Estimated by a model fitted to DFT

- cubic ScAl$_{3}$(100) deposited on cubic SrO(100): ML-r²SCAN+rVV10 (remark: this method failed a lab check: work of separation) work of separation 0.89 J/m2
- cubic LiZn(111) deposited on orthorhombic Cu$_{2}$SnTe$_{3}$(010): ML-r²SCAN+rVV10 work of separation 1.09 J/m2
- cubic LaNi$_{2}$(100) deposited on orthorhombic K$_{2}$Se$_{3}$(010): ML-r²SCAN+rVV10 (remark: this method failed a lab check: work of separation) work of separation 2.47 J/m2
- orthorhombic Ru$_{2}$Si(001) deposited on tetragonal CuBSe$_{2}$(101): ML-r²SCAN+rVV10 (remark: this method failed a lab check: work of separation) work of separation 2.36 J/m2
- orthorhombic ZrSi$_{2}$(010) deposited on rhombohedral CaCN$_{2}$(11$\bar{2}$0): ML-r²SCAN+rVV10 (remark: this method failed a lab check: work of separation) work of separation 0.9 J/m2
- tetragonal In(101) deposited on cubic MgAl$_{2}$O$_{4}$(111): ML-r²SCAN+rVV10 (remark: this method failed a lab check: work of separation) work of separation 1.91 J/m2
- orthorhombic CaCl$_{2}$(100) deposited on tetragonal MgSiAs$_{2}$(001): ML-r²SCAN+rVV10 work of separation 0.64 J/m2
- Fd-3m Pd13Te3(100) on Im-3m Cs(100): ML-r²SCAN+rVV10 work of separation 1.44 J/m2
- hexagonal Cr$_{2}$AlC(0001) deposited on tetragonal SeO$_{2}$(100): ML-r²SCAN+rVV10 (remark: this method failed a lab check: work of separation) work of separation 2.92 J/m2
- trigonal TiTe$_{2}$(0001) deposited on trigonal Ag$_{2}$BaS$_{2}$(0001): ML-r²SCAN+rVV10 (remark: this method failed a lab check: work of separation) work of separation 0.52 J/m2
- Cr(110)/β-gallia-type Al$_{2}$O$_{3}$(100): ML-r²SCAN+rVV10 (remark: this method failed a lab check: a work of adhesion's change between two substrates) work of separation 0.8 J/m2
- cubic Li(110) deposited on orthorhombic ScAlO$_{3}$(100): ML-r²SCAN+rVV10 (remark: this method failed a lab check: work of separation) work of separation 1.75 J/m2
- Ti(0001)/ZnTiO$_{3}$(10$\bar{1}$4): ML-r²SCAN+rVV10 (remark: this method failed a lab check: a work of adhesion's change between two substrates) work of separation 3.53 J/m2
- Pb(001)/ZnTiO$_{3}$(0001): ML-r²SCAN+rVV10 (remark: this method failed a lab check: a work of adhesion's change between two substrates) work of separation 0.59 J/m2
- orthorhombic NiB(010) deposited on tetragonal V$_{3}$B$_{2}$(100): ML-r²SCAN+rVV10 work of separation 5.03 J/m2
- hexagonal NbGe$_{2}$(10$\bar{1}$0) deposited on orthorhombic NiSi(011): ML-r²SCAN+rVV10 work of separation 3.27 J/m2
- P4/nmm PaAs2(001) on F-43m CdS(110): ML-r²SCAN+rVV10 (remark: this method failed a lab check: work of separation) work of separation 0.99 J/m2
- I4/mmm TiGa3(112) on P63/mmc Nb2AlC(0001): ML-r²SCAN+rVV10 work of separation 4.09 J/m2
- P63/mmc Ru(10-11) on Fm-3m Au(100): ML-r²SCAN+rVV10 work of separation 3.52 J/m2
- Pnma CoB(001) on P-6m2 TaN(11-20): ML-r²SCAN+rVV10 work of separation 4.34 J/m2
- orthorhombic CrB(010) deposited on orthorhombic BaCu$_{2}$S$_{2}$(100): ML-r²SCAN+rVV10 (remark: this method failed a lab check: work of separation) work of separation 3 J/m2
- Pm-3m LaAlO3(100) on R-3c PrAlO3(01-12): ML-r²SCAN+rVV10 work of separation 2.35 J/m2
- tetragonal FePd(001) deposited on orthorhombic La$_{3}$TaO$_{7}$(001): ML-r²SCAN+rVV10 (remark: this method failed a lab check: work of separation) work of separation 1.66 J/m2
- P-6m2 ZrTe(10-10) on I4/mmm Sr2ZnN2(001): ML-r²SCAN+rVV10 (remark: this method failed a lab check: work of separation) work of separation 0.66 J/m2